Learned estimates of DFT results for materials that may not exist (not simulated directly)

According to ML-DFT-r2SCAN, Co₃Zr₂YGe₃ [No. 2] has a K/μ of 1.6.
According to ML-DFT-r2SCAN, Pd6SrSb2 [P-62m] has a K/μ of 4.2.
At the ML-DFT-r2SCAN level, Ga₂MgLa₂ [No. 157] shows a K/μ of 1.7.
According to ML-r2SCAN+rVV10, MgBa₂SbAs [No. 36] has a K/μ of 1.8.
At the ML-DFT-r2SCAN level, Ir₂Ga₃Al₃ScCa₃ [No. 11] shows a K/μ of 1.7.
According to ML-DFT-r2SCAN, Al₁₂Mg [No. 139] has a K/μ of 2.7.
According to ML-DFT-r2SCAN, Al5Pd2O12 [C2/m] has a K/μ of 2.1.
According to ML-DFT-r2SCAN, GaY₂Hf [No. 139] has a K/μ of 1.6.
At the ML-DFT-r2SCAN level, Ba6Mg2Al7Pd4 [Fddd] shows a K/μ of 2.4.
At the ML-r2SCAN+U level, V₃Sr₂MgO₈ [No. 12] shows a K/μ of 2.1.
According to ML-r2SCAN+rVV10, CuBi4Te8 [F-43m] has a K/μ of 5.1.
At the ML-DFT-r2SCAN level, Al₂Pt₃Ca [No. 191] shows a K/μ of 1.8.
According to ML-DFT-r2SCAN, Hg₇Na₂ [No. 164] has a K/μ of 5.0.
According to ML-DFT-r2SCAN, WSc₃N₅ [No. 166] has a K/μ of 2.0.
According to ML-DFT-r2SCAN, VIrP2 [P-3] has a K/μ of 1.7.
At the ML-DFT-r2SCAN level, La₂Se₄SbP₃ [No. 115] shows a K/μ of 2.5.
At the ML-r2SCAN+U+rVV10 level, FeMn₅NiO₁₂ [No. 187] shows a K/μ of 1.9.
At the ML-DFT-r2SCAN level, K₃Si₄Sn₄Ge₂Pt₂ [No. 15] shows a K/μ of 1.8.
At the ML-DFT-r2SCAN level, PtPdLi₄F₁₂ [No. 136] shows a K/μ of 1.9.
According to ML-DFT-r2SCAN, Y₂LuTe₃W₁₂ [No. 194] has a K/μ of 2.2.
According to ML-DFT-r2SCAN, Y2V6Fe3Si4Ge3 [C222] has a K/μ of 1.5.
At the ML-DFT-r2SCAN level, InFe₄Tm [No. 216] shows a K/μ of 2.2.
According to ML-DFT-r2SCAN, Y16Cu2P8S7 [P-3m1] has a K/μ of 1.6.
At the ML-r2SCAN+rVV10 level, CuSb₁₂Te₆Pt₁₁S₆ [No. 189] shows a K/μ of 2.7.